Estimated by a model fitted to DFT

4H-SiC, H_Si substitutional defect paired with an interstitial Cu atom at nearest-neighbour distance
functional: estimated HSE06
binding energy at E_F = the valence band's top: 2.03 eV

rutile SnO2 in P42/mnm, B on Sn's site next to interstitial Mn
functional: surrogate HSE06
complex binding energy, B_Sn(0) + Mn_i(+3) → B_Sn–Mn_i(+3): 2.92 eV